Formula  Symmetry  Method  Result
Ca$_3$TaC$_2$Se$_2$  P3m1, trigonal  ML-r²SCAN  Drude plasma frequency 2.64 eV
Sc$_2$In$_3$Mn$_5$  Ibam, orthorhombic  ML-r²SCAN  Drude plasma frequency 1.94 eV
Ti$_4$Cr$_6$IrRh  R3m, rhombohedral  ML-r²SCAN  Drude plasma frequency 2.49 eV
LaRhAlSi2  P21/m  ML-r²SCAN  Drude plasma frequency 3.79 eV
BaSn2  P63/mmc  ML-r²SCAN  plasma energy ħω_p (r2SCAN) 1.25 eV
BaPdAuBi$_2$  P2$_1$/m, monoclinic  ML-r²SCAN+rVV10  Drude plasma frequency 3.68 eV
Ca2Sc6Al17Cu2Pd7  P3m1  ML-r²SCAN  Drude plasma frequency 3.14 eV
ordered SrGa$_{0.5}$Al$_{3.5}$  P$\bar{4}$m2, tetragonal  ML-r²SCAN  Drude plasma frequency 4.21 eV